Learned estimates of DFT results for known or invented materials.

Q: What does ML-r²SCAN+rVV10 with HSE06 band edges give for orthorhombic PtSi(011) on triclinic In4Sn3O12(001) (remark: this method failed a lab check)?
A: The electron barrier is -0.45 eV.

Task: estimate the ML-r²SCAN+rVV10 with HSE06 band edges result for cubic Mo(110) on orthorhombic KNbO3(100) (remark: this method failed a lab check).
Answer: electron barrier -0.01 eV

Task: estimate the ML-r²SCAN+rVV10 with HSE06 band edges result for cubic CuAu3(100) on hexagonal BaAl2O4(0001) (remark: this method failed a lab check).
Answer: electron barrier 2.23 eV

Task: estimate the ML-r²SCAN+rVV10 with HSE06 band edges result for cubic TiRu(110) on orthorhombic PbZrO3(001) (remark: this method failed a lab check).
Answer: electron barrier 0.44 eV

Task: estimate the ML-r²SCAN+rVV10 with HSE06 band edges result for hexagonal V2AlC(0001) on rhombohedral Ba3W2O9(01-12) (remark: this method failed a lab check).
Answer: electron barrier 0.86 eV

Q: What does ML-r²SCAN+rVV10 with HSE06 band edges give for orthorhombic CrB(010) on monoclinic VS4(11-1) (remark: this method failed a lab check)?
A: The electron barrier is 1.02 eV.

Q: What does ML-r²SCAN+rVV10 with HSE06 band edges give for cubic LaZn(111) on monoclinic Nb2O5(100) (remark: this method failed a lab check)?
A: The electron barrier is 0.22 eV.

Task: estimate the ML-r²SCAN+rVV10 with HSE06 band edges result for tetragonal WSi2(110) on orthorhombic MgB4(100) (remark: this method failed a lab check).
Answer: electron barrier 1.02 eV

Task: estimate the ML-r²SCAN+rVV10 with HSE06 band edges result for rhombohedral Bi4Se3(0001) on monoclinic MgWO4(010) (remark: this method failed a lab check).
Answer: electron barrier 1.30 eV

Task: estimate the ML-r²SCAN+rVV10 with HSE06 band edges result for orthorhombic ZrSi2(001) on tetragonal GeO2(100) (remark: this method failed a lab check).
Answer: electron barrier -0.11 eV

Task: estimate the ML-r²SCAN+rVV10 with HSE06 band edges result for cubic Al(111) on orthorhombic SnWO4(010) (remark: this method failed a lab check).
Answer: electron barrier 0.22 eV

Q: What does ML-r²SCAN+rVV10 with HSE06 band edges give for monoclinic TaAs2(100) on orthorhombic BaSiO3(001) (remark: this method failed a lab check)?
A: The electron barrier is 2.42 eV.

Q: What does ML-r²SCAN+rVV10 with HSE06 band edges give for P-3m1 Ta2C(10-10) on P63mc ZnS(10-10) (remark: this method failed a lab check)?
A: The electron barrier is 1.11 eV.

Q: What does ML-r²SCAN+rVV10 with HSE06 band edges give for rhombohedral Sb(01-15) on rhombohedral SbI3(0001) (remark: this method failed a lab check)?
A: The electron barrier is 0.18 eV.

Task: estimate the ML-r²SCAN+rVV10 with HSE06 band edges result for cubic NdSb(100) on SiO2(001) [I-42d] (remark: this method failed a lab check; 4f levels left out).
Answer: electron barrier 2.99 eV

Q: What does ML-r²SCAN+rVV10 with HSE06 band edges give for cubic LaMg2(110) on tetragonal HfSiO4(110) (remark: this method failed a lab check)?
A: The electron barrier is 1.77 eV.